* InGa7 (space group I4/mmm): ML-r²SCAN electron-phonon resistivity at 300 K 11.4 μΩ·cm
* Sc6ZrS5 (space group C2/m): ML-r²SCAN electron-phonon resistivity at 300 K 67 μΩ·cm
* TiNi3Zn2 (space group P4/mmm): ML-r²SCAN electron-phonon resistivity at 300 K 15.1 μΩ·cm
* K21Ti3CdCu14 (space group Pnma): ML-r²SCAN electron-phonon resistivity at 300 K 71 μΩ·cm
* PdHg (space group C2): ML-GGA-PBEsol electron-phonon resistivity at 300 K 7.6 μΩ·cm
* Ta7Se4 (space group C2/m): ML-GGA-PBEsol electron-phonon resistivity at 300 K 113 μΩ·cm
* Sr2CuZn2 (space group Cmcm): ML-r²SCAN electron-phonon resistivity at 300 K 31.4 μΩ·cm
* Dy6HfZn8Ga2W7 (space group P4/mmm): ML-r²SCAN electron-phonon resistivity at 300 K 49 μΩ·cm
* Ni3Sn (space group Pm-3m): ML-GGA-PBEsol electron-phonon resistivity at 300 K 32.9 μΩ·cm
* CaRhGa (space group Pnma): ML-r²SCAN electron-phonon resistivity at 300 K 24.0 μΩ·cm
* BaNi2Ga (space group Pmmn): ML-GGA-PBEsol electron-phonon resistivity at 300 K 23.0 μΩ·cm
* La2Bi3Si5 (space group P4mm): ML-r²SCAN electron-phonon resistivity at 300 K 35.7 μΩ·cm
* Ta4S (space group P4/nmm): ML-PBEsol + spin-orbit coupling electron-phonon resistivity at 300 K 49 μΩ·cm
* La2NiPdC (space group P4/mmm): ML-r²SCAN electron-phonon resistivity at 300 K 27.0 μΩ·cm
* CeY3N4 (space group Pm-3m): ML-r²SCAN electron-phonon resistivity at 300 K 30.2 μΩ·cm
* LaGa2Al6 (space group P4/mmm): ML-PBEsol + spin-orbit coupling electron-phonon resistivity at 300 K 15.4 μΩ·cm
* Ti4Cr2Ni3Hg2Ge (space group Cmcm): ML-r²SCAN electron-phonon resistivity at 300 K 82 μΩ·cm
* LiTa4Se8 (space group C2/m): ML-r²SCAN electron-phonon resistivity at 300 K 179 μΩ·cm
* Ta5SeC (space group I4mm): ML-GGA-PBEsol electron-phonon resistivity at 300 K 28.3 μΩ·cm
* Al3TiN4 (space group I4/mmm): ML-GGA-PBEsol electron-phonon resistivity at 300 K 17.2 μΩ·cm
* Co2SbTe2 (space group P63/mmc): ML-r²SCAN electron-phonon resistivity at 300 K 28.5 μΩ·cm
* PdRuO4 (space group I4/mmm): ML-GGA-PBEsol electron-phonon resistivity at 300 K 26.6 μΩ·cm
* Hf2Ta3Ge4 (space group P21/c): ML-r²SCAN electron-phonon resistivity at 300 K 46.4 μΩ·cm
* AlB (space group R-3m): ML-r²SCAN electron-phonon resistivity at 300 K 3.95 μΩ·cm